Within ML-r2SCAN meta-GGA, Cu₂Ge (space group P4/nmm) is found to have an ε_2^inter(0.5 eV) of 66.

MnPdCoAl (space group I-4m2) was studied in ML-r2SCAN meta-GGA, where its ε_2^inter(0.5 eV) equals 17.3.

Within ML-r2SCAN meta-GGA, Al₃Ba₂Nb₆Sr₄ (space group Fdd2) is found to have an ε_2^inter(0.5 eV) of 54.

RhSn₄Zn₂ (space group R3̄m) was studied in ML-r2SCAN meta-GGA, where its ε_2^inter(0.5 eV) equals 76.

Bi₃Pd₁₂ScY₂ (space group C2/m) was studied in ML-r2SCAN meta-GGA, where its ε_2^inter(0.5 eV) equals 70.

Within ML-r2SCAN meta-GGA, NSc₂ (space group I4₁/amd) is found to have an ε_2^inter(0.5 eV) of 27.6.

Ga₃Mg₄Pd (space group Pmm2) was studied in ML-r2SCAN meta-GGA, where its ε_2^inter(0.5 eV) equals 80.

Y6Cs5Sr (space group Immm) was studied in ML-r2SCAN meta-GGA, where its ε_2^inter(0.5 eV) equals 33.6.

Ca₈Mg₃Zn₃ (space group R3̄m) was studied in ML-r2SCAN meta-GGA, where its ε_2^inter(0.5 eV) equals 104.

Within ML-r2SCAN meta-GGA, CrNb₂P₄TaTe (space group P1) is found to have an ε_2^inter(0.5 eV) of 33.0.

Within ML-r2SCAN meta-GGA, N₈P₃Sc₄Ti (space group Pmm2) is found to have an ε_2^inter(0.5 eV) of 4.6.

Within ML-r2SCAN meta-GGA, GaInPd₂ (space group P2₁/m) is found to have an ε_2^inter(0.5 eV) of 48.

Within ML-r2SCAN meta-GGA, HoZrAl4ZnGa (space group Cm) is found to have an ε_2^inter(0.5 eV) of 46.

TiGaNiRh (space group F-43m) was studied in ML-r2SCAN meta-GGA, where its ε_2^inter(0.5 eV) equals 62.

Within ML-r2SCAN meta-GGA, AlYZn (space group Imma) is found to have an ε_2^inter(0.5 eV) of 58.

Within ML-r2SCAN meta-GGA, AgSr₂Zn (space group Amm2) is found to have an ε_2^inter(0.5 eV) of 64.

Within ML-r2SCAN meta-GGA, CoMgNb₃RhTa₄ (space group I4/mmm) is found to have an ε_2^inter(0.5 eV) of 97.

Hf₄N₅ (space group I4/m) was studied in ML-r2SCAN meta-GGA, where its ε_2^inter(0.5 eV) equals 7.8.

Within ML-r2SCAN meta-GGA, Be₂GeRh (space group Amm2) is found to have an ε_2^inter(0.5 eV) of 23.5.

Within ML-r2SCAN meta-GGA, Bi₂La₃Pd₄Y (space group P4/mbm) is found to have an ε_2^inter(0.5 eV) of 27.1.

La2Si (space group Pnma) was studied in ML-r2SCAN meta-GGA, where its ε_2^inter(0.5 eV) equals 49.

Within ML-r2SCAN meta-GGA, La6MnMo2N5 (space group P63/mmc) is found to have an ε_2^inter(0.5 eV) of 40.3.

CaCeAlGaAg2 (space group P-6) was studied in ML-r2SCAN meta-GGA, where its ε_2^inter(0.5 eV) equals 64.

Within ML-r2SCAN meta-GGA, Au₁₅Ni₂Pt₆Sc₃ (space group R3̄m) is found to have an ε_2^inter(0.5 eV) of 97.

Within ML-r2SCAN+rVV10, Ba₂MoSTeW (space group P3m1) is found to have an ε_2^inter(0.5 eV) of 4.8.

Within ML-r2SCAN meta-GGA, Ga₂Pt₂Rh₃ (space group C2/m) is found to have an ε_2^inter(0.5 eV) of 104.

Within ML-r2SCAN meta-GGA, Ga₅Ti₄Zn (space group P4/m) is found to have an ε_2^inter(0.5 eV) of 53.

Within ML-r2SCAN meta-GGA, CHfMgTi (space group R3m) is found to have an ε_2^inter(0.5 eV) of 49.

Within ML-r2SCAN meta-GGA, As₃MgPPb₆ (space group P6̄m2) is found to have an ε_2^inter(0.5 eV) of 29.8.

AgCa₃Nb₃Sb₂ (space group P6̄2m) was studied in ML-r2SCAN meta-GGA, where its ε_2^inter(0.5 eV) equals 24.7.

B₄CaPt₄ (space group P4₂/nmc) was studied in ML-r2SCAN meta-GGA, where its ε_2^inter(0.5 eV) equals 51.

Within ML-r2SCAN meta-GGA, Sr₂YZn₂ (space group Cmmm) is found to have an ε_2^inter(0.5 eV) of 62.